ML estimates (not first-principles results)

ML-DFT-r2SCAN run on Er2Mn4Ag3Pt in I4/mmm finished: G-modulus = 36.9 GPa
ML-r²SCAN+rVV10 run on HfAsSe in P4mm finished: G-modulus = 67 GPa